Surrogate-model predictions (not calculations).

ML-DFT (r2SCAN) run on GePN3 [Cc], at 300 K finished: isotopically pure lattice thermal conductivity = 51 W/(m K)
an ML model of a dielectric-dependent hybrid+SOC run on NaSbO3/SrSnO3 heterojunction on BiAl0.75Ga0.25O3(001) (remark: this method failed a lab check) finished: hole barrier from the first layer into the second = -0.30 eV
ML-r²SCAN+rVV10 with HSE06 band edges run on TiS3(001) with a MnIr(101) overlayer (remark: this method failed a lab check) finished: electron barrier = 0.16 eV
ML-r²SCAN+rVV10 run on amorphous Pd79B21 oxide (remark: a learned potential made the glass) finished: density = 5.48 g/cm³